Estimated by a model fitted to DFT

α-quartz SiO2 (P3221), F_{i}–Zn_{Si} pair | estimated DFT-HSE06 | complex binding energy for Zn_{Si} (q = 0) + F_{i} (q = +1) -> (Zn_{Si}–F_{i}) (q = +1) (positive means attraction) 1.2 eV
fluorite CaF2, Si_{Ca}–S_{F} pair | ML-estimated DFT-HSE06 | complex binding energy for S_{F} (q = +3) + Si_{Ca} (q = +2) -> (S_{F}–Si_{Ca}) (q = +5) (positive means attraction) 0.04 eV
sinoite (Si2N2O), C_{i}–Re_{Si} pair | ML-predicted DFT-HSE06 | complex binding energy for n-type limit, E_F = E_c (positive means attraction) -0.4 eV
zinc-blende GaAs (F-43m), Sr_{Ga}–N_{As} pair | ML-DFT-HSE06 | complex binding energy for neutral defects (positive means attraction) 0.96 eV